In2PbTe4 (space group Cccm), (031) facet, from the bulk band edges by ML-r²SCAN => IP 5.54 eV
ordered SrSe0.75S0.25 (space group R-3m), (02-21) facet, from the bulk band edges by ML-HSE => IP 5.07 eV
PtSnO4(CO2) (space group P2/m), (010) surface, from the bulk band edges by ML-r²SCAN => IP 7.74 eV
Gd2Mo3O12 (space group Ia-3d), (211) surface, from the bulk band edges by ML-HSE => IP 9.28 eV
As2CsTa (space group I-42d), (110) facet, from the bulk band edges by ML-r²SCAN => IP 3.74 eV
AsO4Sc (space group Cmcm), (011) facet, from the bulk band edges by ML-r²SCAN => IP 8.38 eV
Y16BiHf15O56 (space group R-3m), (02-21) surface, from the bulk band edges by ML-r²SCAN => IP 4.97 eV
AgBa2O8P2 (space group C2/m), (100) facet, from the bulk band edges by ML-HSE => IP 7.07 eV
Ac2CeK3S6 (space group C2/m), (11-1) facet, from the bulk band edges by ML-r²SCAN+rVV10 => IP 3.14 eV
Al8O23Sr16 (space group P-1), (001) facet, from the bulk band edges by ML-HSE => IP 3.04 eV
AsClK6O5 (space group F-43m), (110) facet, from the bulk band edges by ML-r²SCAN => IP 2.96 eV
FeO6TcY2 (space group P21/c), (11-3) facet, from the bulk band edges by ML-HSE => IP 4.99 eV